Estimates, from a fitted model

Columns: ML-estimated bandgap [eV]; ML-estimated thermal conductivity λ [W m⁻¹ K⁻¹]; ML-estimated linear thermal expansion coefficient [ppm/K]; ML-estimated static permittivity
CaBa2C6N6Te6: 3.10 1.9 20 8
Al0.12Ga0.38In0.5P0.9Sb0.1: 1.72 5.4 5.4 13
Ag9Ga3As8O29: 2.82 1.2 11 10
rubidium lithium antimonide RbLi2Sb: 1.42 2.3 28 12
CsSbO3: 4.10 2.5 19 9
Na0.04Li3.96TeO5: 4.44 2.7 21 11
holmium gadolinium oxide Ho0.02Gd1.98O3 (No. 206): 5.43 6.0 9 14
lithium iron manganese selenide Li2FeMnSe4: 1.09 2.5 14 11